# Surrogate-model predictions (not first-principles results)

Within ML-r2SCAN with HSE06 band edges, a sulfur substitutional on antimony (S(Sb)) in TiCoSb (F-43m, cubic) (in the growth that favours it most) (remark: further charges may be stable) is found to have a defect formation enthalpy with the Fermi energy at midgap of 1.52 eV. Within ML-r2SCAN with HSE06 band edges, a chlorine substitutional on fluorine (Cl(F)) in Rb₃KTl₂F₆ (C2/m, monoclinic) (in the growth that favours it most) (remark: further charges may be stable) is found to have a defect formation enthalpy with the Fermi energy at midgap of 1.00 eV. A copper-on-thallium antisite (Cu(Tl)) in CuTlGeS₄ (I-4, tetragonal) (in the growth that favours it most) was studied in ML-r2SCAN with HSE06 band edges (remark: further charges may be stable), where its defect formation enthalpy with the Fermi energy at midgap equals 0.80 eV. Within ML-r2SCAN with HSE06 band edges, Br on Se's site in CuZn2InSe4 (I-42m) (in the growth that favours it most) (remark: further charges may be stable) is found to have a defect formation enthalpy with the Fermi energy at midgap of 0.57 eV. Bi vacancy in GdBi3Te6 (R-3m) (in the growth that favours it most) was studied in ML-r2SCAN+rVV10 with HSE06 band edges (remark: further charges may be stable), where its defect formation enthalpy with the Fermi energy at midgap equals 0.99 eV. Within ML-r2SCAN+rVV10 with HSE06 band edges, a vacant selenium site (Va(Se)) in Te₂Se (P6₃mc, hexagonal) (in the growth that favours it most) (remark: further charges may be stable) is found to have a defect formation enthalpy with the Fermi energy at midgap of 0.59 eV. Interstitial bismuth (Biᵢ) in CaMg₅Bi₂Sb₂ (P-3m1, trigonal) (in the growth that favours it most) was studied in ML-r2SCAN+rVV10 with HSE06 band edges (remark: further charges may be stable), where its defect formation enthalpy with the Fermi energy at midgap equals 2.25 eV. A nitrogen substitutional on arsenic (N(As)) in InAlAs₂ (P-4m2, tetragonal) was studied in an ML model of the study of a defect (r2SCAN+rVV10, against HSE06's band edges) (remark: further charges may be stable), where its formation energy of the defect with the Fermi level at mid-gap, under growth conditions that favour it equals 2.28 eV. The hydrogen interstitial (Hᵢ) in LaAsTe (Pnma, orthorhombic) was studied in an ML model of the study of a defect (r2SCAN, against HSE06's band edges) (remark: further charges may be stable), where its formation energy of the defect with the Fermi level at mid-gap, under growth conditions that favour it equals 1.35 eV. A vanadium substitutional on lanthanum in LaNbO₄ (Pnc2, orthorhombic) (in the growth that favours it most) was studied in ML-r2SCAN with HSE06 band edges (remark: further charges may be stable), where its defect formation enthalpy with the Fermi energy at midgap equals 1.16 eV. Within an ML model of the study of a defect (r2SCAN, against HSE06's band edges), the hydrogen interstitial (Hᵢ) in double perovskite La₂MgTiO₆ (remark: further charges may be stable) is found to have a formation energy of the defect with the Fermi level at mid-gap, under growth conditions that favour it of 0.92 eV. Within ML-r2SCAN+rVV10 with HSE06 band edges, a chlorine substitutional on tellurium (Cl(Te)) in BaYAgTe₃ (Cmcm, orthorhombic) (in the growth that favours it most) (remark: further charges may be stable) is found to have a defect formation enthalpy with the Fermi energy at midgap of 1.14 eV. Within an ML model of the study of a defect (r2SCAN, against HSE06's band edges), the cobalt interstitial (Coᵢ) in LiNbO₂ (P6₃/mmc, hexagonal) (remark: further charges may be stable) is found to have a formation energy of the defect with the Fermi level at mid-gap, under growth conditions that favour it of 6.05 eV. A dysprosium substitutional on strontium (Dy(Sr)) in Sr₂CaP₂ (Ibam, orthorhombic) (in the growth that favours it most) was studied in ML-r2SCAN+rVV10 with HSE06 band edges (remark: further charges may be stable), where its defect formation enthalpy with the Fermi energy at midgap equals 0.59 eV. The scandium interstitial (Scᵢ) in Sr₂CaBN₃ (P4/mmm, tetragonal) (in the growth that favours it most) was studied in ML-r2SCAN with HSE06 band edges (remark: further charges may be stable), where its defect formation enthalpy with the Fermi energy at midgap equals 2.83 eV. Within an ML model of the study of a defect (r2SCAN+rVV10, against HSE06's band edges), Br on Se's site in MgCdSe2 (P-4m2) (remark: further charges may be stable) is found to have a formation energy of the defect with the Fermi level at mid-gap, under growth conditions that favour it of 0.01 eV.